# Output of a DFT surrogate for materials that may not exist

With ML-r²SCAN+rVV10 with HSE06 band edges, we obtain for Cd (0001) on a rock salt-structured CaO (110) substrate an n-type Schottky barrier of 1.97 eV.
Calculations on a neutral palladium vacancy in Pd3AuO6 (space group Cmmm, orthorhombic) (Pd-rich limit) with ML-r2SCAN yield a defect formation energy of 2.21 eV.
Calculations on a film of BaHBr (001) [P4/nmm] on Ca3BiN (100) [Pm-3m] with ML-r²SCAN+rVV10 with HSE06 band edges yield a valence-band edge of BaHBr above that of Ca3BiN of -3.98 eV.
With ML-r2SCAN, we obtain for amorphous B2O3/HfO2-doped BaO (9.9 mol% B2O3 and 6.6 mol% HfO2) (remark: a learned potential made the glass) a zero-frequency dielectric constant of 15.6.
With ML-r²SCAN and r²SCAN+rVV10, we obtain for ThSe2S (space group P4/m, tetragonal) an optical dielectric constant of 7.56.
Calculations on SiO2/HfO2 (amorphous, oxide dipole layer with Sr/Hg = 75/25) with ML-r2SCAN (remark: a learned potential made the glass; this method failed a lab check; the HfO2 is largely crystalline) yield a Vt shift of -1.199 V.
With ML-r2SCAN, we obtain for the ZnBe3GeN4 (11-20) surface (space group P3m1, trigonal) an ionisation energy of 5.08 eV.
Calculations on La7Co2Te2As7 (space group P-1) with ML-r²SCAN+rVV10 yield a Drude plasma frequency of 0.81 eV.
Calculations on substitutional fluorine on the sulfur site in LiZnBeAlS4 (space group Pc, monoclinic) with ML-DD-RSH-CAM (remark: further charges may be stable) yield a (+/0) thermodynamic transition level above the valence band edge of 3.84 eV.
With ML-r²SCAN+rVV10, we obtain for a-Ta2O5-ZnO-HfO2 (37.9 mol% Ta2O5 and 20.7 mol% HfO2, balance ZnO) (remark: a learned potential made the glass) an energy of formation from the elements of -2.85 eV per atom.
With ML-r²SCAN+rVV10, we obtain for ScH2I3 (space group P63/mmc) a CBM effective mass of 1.28 mₑ.
With ML-r2SCAN, we obtain for the Sc6Si3Pd2Se3S (20-21) surface (space group P-6, hexagonal) a r2SCAN Ead(OH) of -2.08 eV.